Task: estimate the ML-r2SCAN result for Pt4Zn5Al2Mn [F222].
Answer: compression modulus 153 GPa

Task: estimate the ML-PBEsol result for YHf2Si3Ru2 [Fmm2].
Answer: compression modulus 162 GPa